Approximate values: calculated results with some random noise added.

Estimated complex binding energy for neutral defects (positive means attraction) for a Li–Sc defect pair (Li_Mg–Sc_Mg) in B1 magnesium oxide (approximate HSE06): about 6.33 eV.
Modelling La on Zr's site next to interstitial F in monoclinic ZrO2 (P21/c) (remark: the host may rearrange around La_Zr–F_i(0); the host may rearrange around F_i(0); F_i can rearrange into a lower defect) with approximate HSE06, one finds that the complex binding energy for neutral defects (positive means attraction) is about 2.37 eV.
This section concerns a C–Ti defect pair (C_O–Ti_Hf) in ferroelectric orthorhombic hafnium oxide, whose complex binding energy for neutral defects (positive means attraction) in approximate HSE06 is 1.50 eV.
The short answer is that the approximate HSE06 complex binding energy for neutral defects (positive means attraction) for a vacancy of N next to interstitial H in wurtzite GaN (P63mc) is about 2.62 eV.
For a N–P defect pair (N_O–P_Si) in quartz (silica) (P3221), we find the approximate HSE06 complex binding energy for neutral defects (positive means attraction) to be about 5.50 eV.
According to approximate HSE06, the complex binding energy for neutral defects (positive means attraction) for As on Si's site next to P on Si's site in α-quartz SiO2 (P3221) (remark: the host may rearrange around As_Si–P_Si(0)) equals about 4.28 eV.
For reference, the approximate HSE06 complex binding energy for neutral defects (positive means attraction) for an Al–H defect pair (Al_Zn–H_i) in IGZO (P2/m, chemically ordered alloy) is about -0.73 eV.
Applied to the S–vacancy pair (S_Si–V_Si) in silicon-I, approximate HSE06 gives the complex binding energy for neutral defects (positive means attraction) as about 2.98 eV.
The approximate HSE06 prediction for the complex binding energy for neutral defects (positive means attraction) of a Be–S defect pair (Be_Ga–S_As) in cubic gallium arsenide is about 1.5 eV.
The approximate HSE06 value of the complex binding energy for neutral defects (positive means attraction) for a Hf–P defect pair (Hf_Si–P_Si) in beta-silicon nitride is about 0.2 eV.
Note that the approximate HSE06 complex binding energy for neutral defects (positive means attraction) for a Zn–Li defect pair (Zn_Ga–Li_i) in beta-gallium oxide (C2/m) is 3.51 eV.
As for an Al–vacancy defect pair (Al_Ga–V_N) in wurtzite gallium nitride, the complex binding energy for neutral defects (positive means attraction) with approximate HSE06 comes out at -0.44 eV.
Using approximate HSE06, we find that the complex binding energy for neutral defects (positive means attraction) for a B–Be defect pair (B_Si–Be_Si) in 4H-silicon carbide is about 0.6 eV.
The value we adopt for the approximate HSE06 complex binding energy for neutral defects (positive means attraction) of a Ga–Ti defect pair (Ga_Zr–Ti_Zr) in monoclinic zirconia is 0.20 eV.
What does approximate HSE06 give for the complex binding energy for neutral defects (positive means attraction) of Mg on Si's site next to N on O's site in alpha-quartz SiO2 (P3221) (remark: Mg_Si–N_O can rearrange into a lower defect; the host may rearrange around Mg_Si(0))? 3.21 eV.
With approximate HSE06, the complex binding energy for neutral defects (positive means attraction) for a Be–Te defect pair (Be_Al–Te_As) in zinc-blende aluminum arsenide is 2.64 eV.
